formula, space group, theory, N(E_F) [per eV per atom]
HgCu4Sb2, R-3m, ML-r²SCAN, 0.270
PbTiSe4, P2/m, ML-r2SCAN+rVV10, 0.268
Nb5Ti, C2/m, ML-r²SCAN, 1.50
BaSrMgZn2, P63mc, ML-r²SCAN, 0.76
Co4Ga12V10Hf4La3, P4/mmm, ML-r²SCAN, 0.501
ThMg26B54, P6/mmm, ML-r²SCAN, 0.173
ZnMg14Sb, Amm2, ML-r²SCAN, 0.361
Pt2LaP2, I4/mmm, ML-r²SCAN, 0.256